* tetragonal CoAlF₆ (I4̄2d): ML-HSE estimated E$_{g}$ 3.98 eV